BaAgScSe3 (P2_1/m) was studied in ML-r2SCAN+rVV10, where its cohesive energy Ec equals 4.6 eV/atom.
Within ML-r2SCAN+rVV10, C12H20CuN12Rb2O18 (P-1) is found to have a cohesive energy Ec of 4.6 eV/atom.
Sr3Pt2Ge4 (Cmm2) was studied in ML-r²SCAN, where its cohesive energy Ec equals 4.4 eV/atom.
cadmium(II) chloride (P6_3mc) was studied in ML-r2SCAN+rVV10, where its cohesive energy Ec equals 2.7 eV/atom.
SrCuGaP2 (Imma) was studied in ML-r²SCAN, where its cohesive energy Ec equals 3.8 eV/atom.
La3Mg22Al15In2 (R-3m) was studied in ML-r²SCAN, where its cohesive energy Ec equals 2.7 eV/atom.
CsIrMoO6 (P-1) was studied in ML-r²SCAN, where its cohesive energy Ec equals 5.1 eV/atom.
Within ML-r²SCAN, potassium sulphamate (Pbcm) is found to have a cohesive energy Ec of 4.0 eV/atom.
KYZnSe3 (Cmcm) was studied in ML-r2SCAN+rVV10, where its cohesive energy Ec equals 4.1 eV/atom.
Within ML-r²SCAN, PrPd2As2 (I4/mmm) is found to have a cohesive energy Ec of 4.5 eV/atom.
CrW2Si (P4/nmm) was studied in ML-r²SCAN, where its cohesive energy Ec equals 6.1 eV/atom.
NiI2O5 (P42_12) was studied in ML-r²SCAN, where its cohesive energy Ec equals 3.3 eV/atom.